{"compound": "KSrP", "space_group": "P-62m, no. 189", "method": "ML-r2SCAN+rVV10", "static dielectric constant κ": 14.3}
{"compound": "K3P6N11", "space_group": "P4132", "method": "ML-DFT-r2SCAN", "static dielectric constant κ": 8.6}
{"compound": "YBiGe2O6", "space_group": "R3, no. 146", "method": "ML-r2SCAN+U and HSE06", "static dielectric constant κ": 16.3}
{"compound": "Fr3FeF6", "space_group": "P21/c, no. 14", "method": "ML-r2SCAN+U and HSE06", "static dielectric constant κ": 9.3}
{"compound": "Ba3Ra2Se5O20", "space_group": "P-1, no. 2", "method": "ML-r2SCAN and HSE06", "static dielectric constant κ": 9.6}
{"compound": "HfMg7Al14Te14Se17", "space_group": "P21/c, no. 14", "method": "ML-DFT-r2SCAN", "static dielectric constant κ": 8.3}
{"compound": "Na2CaPdC2N2", "space_group": "R3, no. 146", "method": "ML-DFT-r2SCAN", "static dielectric constant κ": 9.5}
{"compound": "YInRu2O7", "space_group": "Fd-3m, no. 227", "method": "ML-r2SCAN+U and HSE06", "static dielectric constant κ": 18.8}
{"compound": "Rb21LiMn8F45", "space_group": "C2/m, no. 12", "method": "ML-r2SCAN+U and HSE06", "static dielectric constant κ": 7.0}
{"compound": "Ni5O5·H2O", "space_group": "P-1", "method": "ML-r2SCAN+U and HSE06", "static dielectric constant κ": 8.9}
{"compound": "Na2Te2O7", "space_group": "P2, no. 3", "method": "ML-DFT-r2SCAN", "static dielectric constant κ": 9.7}
{"compound": "YEr2ScSe2O12", "space_group": "P-1, no. 2", "method": "ML-DFT-r2SCAN", "static dielectric constant κ": 14.8}
{"compound": "CsZn(CO3)F", "space_group": "C2/m, no. 12", "method": "ML-DFT-r2SCAN", "static dielectric constant κ": 6.6}
{"compound": "Cu2MnZrTe4", "space_group": "I-42m", "method": "ML-r2SCAN+rVV10 and PBEsol+U", "static dielectric constant κ": 12.5}
{"compound": "Y2Hf2MgS3O8", "space_group": "P1", "method": "ML-DFT-r2SCAN", "static dielectric constant κ": 14.2}
{"compound": "Li7SbSe2", "space_group": "I4/mmm, no. 139", "method": "ML-DFT-r2SCAN", "static dielectric constant κ": 13.3}
{"compound": "K2Li2NpSe4", "space_group": "P21, no. 4", "method": "ML-DFT-r2SCAN", "static dielectric constant κ": 10.0}
{"compound": "Nb3Sb(PO4)6", "space_group": "Pc, no. 7", "method": "ML-DFT-r2SCAN", "static dielectric constant κ": 13.6}
{"compound": "LiY3SiS7", "space_group": "P63, no. 173", "method": "ML-DFT-r2SCAN", "static dielectric constant κ": 15.6}
{"compound": "RbLaO2", "space_group": "R-3m, no. 166", "method": "ML-PBEsol+U", "static dielectric constant κ": 21.0}
{"compound": "LaSn3SiP3S12", "space_group": "P1, no. 1", "method": "ML-r2SCAN and r2SCAN+rVV10", "static dielectric constant κ": 20.2}
{"compound": "CuZnO2", "space_group": "C2/m, no. 12", "method": "ML-r2SCAN+U and HSE06", "static dielectric constant κ": 12.1}
{"compound": "C5H11IN2OS", "space_group": "P-1, no. 2", "method": "ML-r2SCAN and r2SCAN+rVV10", "static dielectric constant κ": 4.39}
{"compound": "Li2UV2MoO12", "space_group": "P-1, no. 2", "method": "ML-DFT-r2SCAN", "static dielectric constant κ": 10.4}
{"compound": "CuNiP4O12", "space_group": "C2, no. 5", "method": "ML-r2SCAN+U and HSE06", "static dielectric constant κ": 6.12}
{"compound": "Sc3SmAl4O12", "space_group": "Pm", "method": "ML-r2SCAN+U, with HSE06's ε∞", "static dielectric constant κ": 18.1}
{"compound": "Ti2Tl2Cu2Se3S3", "space_group": "Cm, no. 8", "method": "ML-DFT-r2SCAN", "static dielectric constant κ": 24.8}
{"compound": "Ruddlesden–Popper Ba3Sn2O7", "method": "ML-r2SCANh", "static dielectric constant κ": 16.8}
{"compound": "Ba2NdMoO6", "space_group": "C2/m, no. 12", "method": "ML-r2SCAN and HSE06", "static dielectric constant κ": 37.6}
{"compound": "AgPbF6", "space_group": "P-1, no. 2", "method": "ML-PBEsol+U", "static dielectric constant κ": 7.4}
{"compound": "MnPtTeO6", "space_group": "P-31c, no. 163", "method": "ML-r2SCAN+U and HSE06", "static dielectric constant κ": 10.4}
{"compound": "CaMg2ZnO4", "space_group": "R3, no. 146", "method": "ML-DFT-r2SCAN", "static dielectric constant κ": 7.6}